These calculated values have been blurred a little, so none is exact.

The approximate DFT-HSE06 peak energy of the highest guest-atom jump for V$_{O}$-mediated S$_{O}$ diffusion in wurtzite beryllium monoxide (q = 0) (remark: At the highest saddle the closed shell isn't the lowest electronic state) is about 4.59 eV.
The peak energy of the highest guest-atom jump that approximate DFT-HSE06 assigns to V$_{In}$-mediated Ge$_{In}$ diffusion in bixbyite diindium trioxide (q = -2) is about 2.83 eV.
The approximate DFT-r2SCAN prediction for the peak energy of the highest guest-atom jump of V$_{Ga}$-mediated In$_{Ga}$ diffusion in wurtzite gallium mononitride (q = -3) is 1.23 eV.
For Y migration by the vacancy mechanism in Ga2O3 (C2/m, β-phase, on Ga's site, paired with a vacancy of Ga, charge -3) (remark: r2SCAN's barrier changed by +0.34 eV from the smaller supercell to the larger, so it may not be converged in the cell's size; In r2SCAN a form with the empty site further from the guest, or the host further rearranged, lies up to 0.2 eV below the lowest compact form), the peak energy of the highest guest-atom jump expected from approximate DFT-HSE06 is about 1.03 eV.
Using approximate DFT-HSE06, we find that the peak energy of the highest guest-atom jump for V$_{Zr}$-mediated Sr$_{Zr}$ diffusion in monoclinic zirconium(IV) oxide (q = -6) (remark: The guest and the vacancy have formal charges of one sign, so they may repel, and be kept together only by the definition) is about 2.22 eV.
For V$_{Ga}$-mediated Sn$_{Ga}$ diffusion in wurtzite gallium mononitride (q = -2), approximate DFT-r2SCAN gives the peak energy of the highest guest-atom jump as about 1.4 eV.
The short answer is that the approximate DFT-r2SCAN peak energy of the highest guest-atom jump for Cl migration by the vacancy mechanism in ZnS (F-43m, zinc-blende, on S's site, paired with a vacancy of S, charge +3) (remark: The guest and the vacancy have formal charges of one sign, so they may repel, and be kept together only by the definition) is about 1.20 eV.
The predicted peak energy of the highest guest-atom jump for V$_{O}$-mediated N$_{O}$ diffusion in wurtzite zinc monoxide (q = +1), using approximate DFT-r2SCAN, is 0.75 eV.
The entry for V$_{Zn}$-mediated Li$_{Zn}$ diffusion in zinc-blende ZnTe (q = -3) (remark: The guest and the vacancy have formal charges of one sign, so they may repel, and be kept together only by the definition) records the approximate DFT-HSE06 peak energy of the highest guest-atom jump as about 0.41 eV.
The approximate DFT-r2SCAN result for the peak energy of the highest guest-atom jump of V$_{Ir}$-mediated Ta$_{Ir}$ diffusion in fcc iridium is 2.38 eV.
For reference, the approximate DFT-r2SCAN peak energy of the highest guest-atom jump for V$_{Ag}$-mediated Sn$_{Ag}$ diffusion in fcc metallic silver is about 0.70 eV.
Approximate DFT-HSE06 predicts the peak energy of the highest guest-atom jump for V$_{P}$-mediated N$_{P}$ diffusion in zinc-blende indium monophosphide (q = -1) to be about 1.8 eV.
The approximate DFT-r2SCAN result for the peak energy of the highest guest-atom jump of V$_{Si}$-mediated S$_{Si}$ diffusion in 4H-carborundum (q = -2) is 3.6 eV.
